Within an ML model of the study of adsorption in HSE06 (starting from r2SCAN's structures), Heusler Co2NbGa (110) is found to have a hybrid-DFT (HSE06) adsorption energy for *Cl of -2.2 eV.
Within ML-RPBE, rhombohedral Nb6V7 (0001) (R-3m) is found to have a ΔE_C (RPBE) of 0.5 eV.
Within ML-DFT (r2SCAN), monoclinic GaIrO4 (011) (P21/c) is found to have an energy of sulfur adsorption with the regularized-restored SCAN (r²SCAN) functional of -0.4 eV.
Within an ML model of the study of adsorption in HSE06+D4 (starting from r2SCAN's structures), orthorhombic Nb3SiSb (010) (Cmcm) is found to have a HSE06-D4 adsorption energy of CO of -2.4 eV.
rhombohedral AlMn4Te8 (10-17) (R3m) was studied in an ML model of the study of adsorption in HSE06 (starting from r2SCAN's structures), where its hybrid-DFT (HSE06) adsorption energy for *C equals 4.2 eV.
Within ML-RPBE, the (010) surface of Mn2CuZn9 (P-1) is found to have a ΔE_H (RPBE) of 0.0 eV.
Within ML-RPBE, the (011) surface of NiTeSe (Pmn21) is found to have a RPBE Ead(OH) of 0.9 eV.
cubic NiGa (211) (Pm-3m) was studied in ML-RPBE, where its ΔE_O (RPBE) equals 0.5 eV.
Within ML-RPBE, cubic MgCo2Sn (221) (Fm-3m) is found to have a ΔE_O (RPBE) of -0.8 eV.
Within ML-DFT (r2SCAN), rhombohedral Zr3Nb2Co2B3 (0001) (R-3m) is found to have an energy of hydrogen adsorption with the regularized-restored SCAN (r²SCAN) functional of -1.2 eV.
orthorhombic DyCo3As2 (120) (Pmm2) was studied in an ML model of the study of adsorption in HSE06+D4 (starting from r2SCAN's structures), where its H* adsorption energy ΔE_ads (hybrid DFT, HSE06+D4) equals -1.0 eV.
Within ML-RPBE, orthorhombic Ca3Zr2O7 (112) (Ccce) is found to have a ΔE_H (RPBE) of 0.7 eV.
monoclinic Y4ScCoTe4 (010) (C2/m) was studied in ML-RPBE, where its ΔE_O (RPBE) equals -2.3 eV.
rhombohedral Rh2As3Se3 (10-11) (R-3) was studied in an ML model of the study of adsorption in HSE06+D4 (starting from r2SCAN+rVV10's structures), where its S* adsorption energy ΔE_ads (hybrid DFT, HSE06+D4) equals -0.4 eV.
cubic Er4RuHg (100) (F-43m) was studied in ML-DFT (r2SCAN), where its energy of oxygen adsorption with the regularized-restored SCAN (r²SCAN) functional equals -3.6 eV.
The (210) surface of PtRhSi (Pnma) was studied in an ML model of the study of adsorption in HSE06 (starting from r2SCAN's structures), where its HSE06 adsorption energy of OH equals -0.3 eV.
The (211) surface of RhAuBe2 (Fm-3m) was studied in ML-RPBE, where its ΔE_H (RPBE) equals -0.2 eV.
Within ML-RPBE, the (10-10) surface of ThCo5 (P6/mmm) is found to have a ΔE_O (RPBE) of -2.3 eV.
Within ML-RPBE, the (001) surface of TiBN2 (Pca21) is found to have a ΔE_N (RPBE) of 0.0 eV.
Within ML-RPBE, the (01-12) surface of Sr4Ni3O9 (P321) is found to have a ΔE_S (RPBE) of -0.3 eV.
Within ML-RPBE, the (001) surface of Ca4Ni9Pd3Au (I4/mmm) is found to have a RPBE Ead(CH3) of 0.6 eV.
Within an ML model of the study of adsorption in HSE06 (starting from r2SCAN's structures), the (116) surface of YNi3Ge3 (I4/mmm) is found to have a hybrid-DFT (HSE06) adsorption energy for *O of -0.4 eV.
Within an ML model of the study of adsorption in HSE06+D4 (starting from r2SCAN's structures), cubic Ca2Rh2O7 (100) (Fd-3m) is found to have a S* adsorption energy ΔE_ads (hybrid DFT, HSE06+D4) of -0.9 eV.
trigonal Ag5Br (0001) (P-3m1) was studied in ML-DFT (r2SCAN), where its DFT-r2SCAN NH2 adsorption energy equals 0.7 eV.